Within ML-r²SCAN+rVV10 on a learned potential's paths, In migration by the vacancy mechanism in Pb6InTe8 [R-3] (path: the easiest) is found to have a migration barrier of 1.4 eV.
rhombohedral Li3Pa3TeO12 [R3, No. 146] was studied in ML-r2SCAN, where its estimated band gap equals 3.0 eV.
A dilute Ge solute in Pt [Fm-3m] was studied in ML-r2SCAN, where its heat of solution from its element equals -0.7 eV.
Within ML-r²SCAN+rVV10, Li3C2I [R3m] is found to have a mean electron mass of 0.7 m_e.
the LaAl0.25Lu0.75O3/SrHfO3 heterojunction on Sr0.5Pb0.5SnO3(001) was studied in an ML model of a dielectric-dependent hybrid with spin–orbit coupling (remark: this method failed a lab check), where its electron barrier from the first layer into the second equals -0.9 eV.
Within ML-r²SCAN+rVV10 with HSE06 band edges, Pm-3m Ti3AlN(110) on Fm-3m MgO(100), fit 2 (remark: this method failed a lab check) is found to have an electron barrier of 2.0 eV.
a Hf5Si3 contact on InAlP2(110) was studied in ML-r²SCAN with HSE06 band edges (remark: this method failed a lab check), where its electron barrier equals 0.9 eV.
tetragonal magnesium ferrite [P42/mbc, No. 135] (at 300 K) was studied in ML-r2SCAN, where its isotopically pure lattice thermal conductivity equals 18 W/(m K).
Within ML-r2SCAN, tetragonal Ca47TiSn16O16 [I4/mmm, No. 139] is found to have a shear modulus of 47 GPa.
the Si0.125Ge0.875/InAs heterojunction on GaSb(001) was studied in ML-HSE06 with spin–orbit coupling (remark: this method failed a lab check), where its electron barrier from the first layer into the second equals -0.1 eV.
O vacancy migration in rhombohedral Ba4TiO6 [R-3c, No. 167] (ion charge: -2, path: the easiest) was studied in ML-r²SCAN on a learned potential's paths, where its migration barrier equals 0.5 eV.